Machine-learning estimates for possibly hypothetical materials

MgBeGe in F4̄3m, (100) surface plane; ML-r²SCAN; specific surface energy: 0.99 J/m^2
Nd₃In₃SnP₉O₃₄ in Amm2; ML-r²SCAN (remark: without LO-TO splitting); highest-frequency Γ mode without LO–TO splitting: 1221 cm^-1